dittmarite-type KNiPO₄·H₂O | ML-DFT-r2SCAN | average linear thermal expansion coefficient at 300 K 16.1 ppm/°C